Machine-learning estimates, not calculations

B4 ZnO, S substituting for O immediately neighbouring N at a site normally held by O
functional: ML-HSE06
binding energy (positive if they attract) (N_O(0) + S_O(0) → N_O–S_O(0)): 0.19 eV

zinc-blende GaP (F-43m), one Co atom in an interstitial position and Si on the Ga sublattice side by side
functional: ML-predicted HSE06
remark: shallow levels aren't counted
+2/+1 ionization level above the VBM: 1.35 eV

monoclinic ZrO2 (P21/c), substitutional Hf on the Zr sublattice beside substitutional Ba on the Zr sublattice
functional: estimated HSE06
remark: shallow levels aren't counted
thermodynamic +2/+1 level above the valence band: 0.28 eV

WC-type TaN, Br_N with a neighbouring V_N
functional: estimated r2SCAN
kinetic barrier to long-range diffusion: 4.9 eV

diamond cubic Si (Fd-3m), Cu interstitial paired with an O_i interstitial
functional: ML-estimated HSE06
pair binding energy (Cu_i(0) + O_i(0) → Cu_i–O_i(0)): 0.24 eV

hexagonal BN, nearest-neighbour pair of the Y-on-B substitution and a single La atom replacing B
functional: ML-estimated HSE06
energy gain upon La_B(-1) + Y_B(0) → La_B–Y_B(-1): 1.07 eV

crystalline InGaZnO4, with Ga and Zn ordered in rows, interstitial O paired with Be on the In sublattice at nearest-neighbour distance
functional: ML-HSE06
binding energy evaluated at the conduction band's bottom: 0.25 eV

HfO2 (Pca21), 1NN complex of Sr substituting for Hf with In occupying one Hf site
functional: ML-predicted HSE06
binding energy (positive if they attract) (In_Hf(-1) + Sr_Hf(-2) → In_Hf–Sr_Hf(-3)): -0.25 eV

wurtzite GaN, F at a site normally held by N and one Ga atom in an interstitial position on neighbouring sites
functional: ML-predicted HSE06
binding energy (positive if they attract) (between neutral defects): 1.93 eV

fluorite CaF2, Na atom at an interstitial site beside Sn at a Ca site
functional: ML-HSE06
binding energy (positive if they attract) (Sn_Ca(0) + Na_i(+1) → Sn_Ca–Na_i(+1)): 0.28 eV

LaAlO3, S_i(+2), rhombohedral
functional: surrogate HSE06
migration enthalpy: 1.77 eV

rutile (TiO2), substitutional B on the Ti sublattice next to Cl substituting for O
functional: estimated HSE06
remark: shallow levels aren't counted
transition level above valence band (+3/+2): 0.52 eV

α-quartz SiO2 (P3221), nearest-neighbour pair of the K_Si substitutional defect and Br on the O sublattice
functional: ML-predicted HSE06
association energy for Br_O(+1) + K_Si(0) → Br_O–K_Si(+1): 3.19 eV

BAs (F-43m), interstitial H [+1], zinc-blende
functional: ML-predicted r2SCAN
migration barrier: 0.64 eV

WSe2, +4 state of interstitially diffusing Zr, bulk 2H
functional: ML-predicted r2SCAN
energy barrier for diffusion (excluding formation): 1.66 eV

bulk 2H-MoS2, substitutional O on the S site immediately neighbouring a single Sc atom replacing Mo
functional: ML-predicted HSE06
remark: shallow levels aren't counted
energy of the -1/-2 transition above the valence band top: 0.72 eV